Rough figures, taken from calculations and perturbed at random.

For reference, the approximate DFT-HSE06 pairing energy for n-type limit, EF = Ec (positive means attraction) for a defect pair of a substitutional gold dopant and a substitutional tin dopant (AuSi–SnSi) in Si is about 0.03 eV.
Estimated pairing energy for neutral pair from neutral constituents (positive means attraction) for Ti on Si's site next to interstitial C in 4H-SiC (P63mc) (approximate DFT-HSE06): about 1.9 eV.
Going by approximate r2SCAN with HSE06 band edges, the Schottky barrier Φn for Er3Si5 on an AlP(001) substrate (remark: this method failed a lab check: a barrier's change between two contacts on one III–V crystal; this method failed a lab check: a barrier's change between two nitrides or other such compounds on Si or Ge; 4f levels left out) should be 0.12 eV.
Our approximate DFT-r2SCAN estimate of the binding energy of the solute-vacancy pair (positive when bound) for V_Ir-mediated Mn_Ir diffusion in Ir is about -0.09 eV.
Question: For the ZnSTe (62.5% Te)/InP heterojunction, strained to InP (110) (remark: this method failed a lab check: barrier for electrons), what is the Ec(InP) - Ec(ZnS0.375Te0.625) in approximate HSE06+SOC? Answer: about -0.5 eV.
When Fe in place of Al, Ga or In at the interface of In0.5Al0.5As on In0.5Ga0.5As(001) (1.44×10¹⁴ per cm²) is treated with approximate DFT-r2SCAN, the interface segregation energy with respect to a bulk-like site in In0.5Al0.5As is about -0.08 eV.
For V3B2 on an AlN(000-1) substrate (remark: this method failed its lab check), approximate r2SCAN with HSE06 band edges gives the Schottky barrier Φp as 3.16 eV.
Property: minimum computed energy of the pair at 3.55 Å relative to the pair at its shortest separation (total charge +3); system: a defect pair of oxygen-site fluorine and hafnium-site tungsten (FO–WHf) in HfZrO4 (Pc, long-range-ordered alloy); approximate DFT-r2SCAN value: -0.17 eV.
Turning to a defect pair of a substitutional sulfur dopant and a substitutional antimony dopant (SSi–SbSi) in Si, the approximate DFT-r2SCAN pairing energy for (S_Si–Sb_Si)^+ formed from S_Si^0 + Sb_Si^+ (positive means attraction) amounts to 1.09 eV.
Entry for γ-Bi2MoO6(110) covered by hexagonal AuSn(10-10) (remark: this method failed a lab check: a barrier's change between two metals on one substrate): approximate r2SCAN+rVV10 with HSE06 band edges Schottky barrier Φp = about 3.52 eV.
The predicted Ev(Al0.0625Ga0.9375As0.1875Sb0.8125) - Ev(Al0.375Ga0.625Sb) for Al0.0625Ga0.9375As0.1875Sb0.8125/Al0.375Ga0.625Sb on InAs(001), using approximate HSE06+SOC, is 0.0 eV.
